# Properties predicted by machine learning

ML-r²SCAN+rVV10 run on amorphous Bi2O3-Nb2O5-Ta2O5-TiO2 (10.6 mol% Nb2O5, 9.6 mol% Ta2O5 and 7.7 mol% TiO2, balance Bi2O3) (remark: a learned potential made the glass) finished: Young's modulus (Y) = 52.3 GPa
ML-r²SCAN+rVV10 run on amorphous Sn0.79Zr0.11Hf0.1O2 (remark: a learned potential made the glass) finished: Young's modulus (Y) = 132 GPa
ML-r²SCAN run on amorphous Mo64Co31Pt5 (remark: a learned potential made the glass; the modulus is about 15% above a fully relaxed glass's) finished: Young's modulus (Y) = 170 GPa
ML-r²SCAN+rVV10 run on amorphous Si0.44H0.56 (ρ = 2.042 g/cm³) (remark: a learned potential made the glass) finished: Young's modulus (Y) = 70 GPa
ML-r²SCAN+rVV10 run on amorphous Ta2O5-Y2O3 (37 mol% Y2O3, balance Ta2O5) (remark: a learned potential made the glass) finished: Young's modulus (Y) = 101 GPa
ML-r²SCAN+rVV10 run on amorphous Li2O-doped SiO2 (22 mol% Li2O) (remark: a learned potential made the glass) finished: Young's modulus (Y) = 67 GPa
ML-r²SCAN+rVV10 run on amorphous BiO0.77N0.49 (remark: a learned potential made the glass) finished: Young's modulus (Y) = 42.8 GPa
ML-r²SCAN+rVV10 run on amorphous SnO2-Ta2O5-MgO-HfO2 (14.4 mol% MgO, 10.5 mol% Ta2O5 and 3.3 mol% HfO2, balance SnO2) (remark: a learned potential made the glass) finished: Young's modulus (Y) = 123 GPa